Estimates for ideal, clean interfaces

Fm-3m HoTe(100) on I4/mmm Pt2Si(100) / estimated r²SCAN+rVV10 / work of separation (WoS): 2.02 J/m2
Pm-3m TmTl(110) on I-42d CuBS2(101) / estimated r²SCAN+rVV10 (remark: this method failed a lab check: work of separation) / work of separation (WoS): 1.97 J/m2
Fm-3m ScSb(100) on Fd-3m TiW(100) [bcc (100)] / estimated r²SCAN+rVV10 / work of separation (WoS): 2.13 J/m2
F-43m GaP(100) on R-3m SrCN2(01-12) / estimated r²SCAN+rVV10 / work of separation (WoS): 0.85 J/m2
P42/mnm TaO2(100) on P6/mmm MgB2(10-10) / estimated r²SCAN+rVV10 / work of separation (WoS): 2.06 J/m2
LaRu2(111) (Fd-3m) grown on SrCaGe(001) (Pnma) / estimated r²SCAN+rVV10 (remark: this method failed a lab check: work of separation) / work of separation (WoS): 1.71 J/m2
BaO2(110) (I4/mmm) grown on Si(111) (Fd-3m) / estimated r²SCAN+rVV10 / work of separation (WoS): 0.81 J/m2
AlF3(0001) (R-3c) grown on SiC2N4(111) (Pn-3m) / estimated r²SCAN+rVV10 / work of separation (WoS): 1.04 J/m2
Pb(100) (Fm-3m) grown on TiSb2(101) (I4/mcm) / estimated r²SCAN+rVV10 / work of separation (WoS): 1.02 J/m2
TbZn(111) (Pm-3m) grown on MoSe2(0001) (P63/mmc) / estimated r²SCAN+rVV10 (remark: this method failed a lab check: work of separation) / work of separation (WoS): 1.63 J/m2
MgSiAs2(001) (I-42d) grown on BeTe(100) (F-43m) / estimated r²SCAN+rVV10 / work of separation (WoS): 1.56 J/m2
Ca-terminated CaZrO3(010)–Sc(0001) interface / estimated r²SCAN+rVV10 (remark: this method failed a lab check: a work of adhesion's change between two substrates) / interfacial cleavage energy: 1.62 J/m2
B6O(0001) (R-3m) grown on LaAlO3(0001) (R-3c) / estimated r²SCAN+rVV10 / work of separation (WoS): 2.92 J/m2
F-43m TiPtGe(110) on Fm-3m LiH(100) / estimated r²SCAN+rVV10 / work of separation (WoS): 1.24 J/m2
Cmcm ZrTe5(010) on P6/mmm LaCu2(10-11) / estimated r²SCAN+rVV10 / work of separation (WoS): 1.46 J/m2
I4/mmm In(110) on Pm-3m ScRh3(110) / estimated r²SCAN+rVV10 / work of separation (WoS): 3.39 J/m2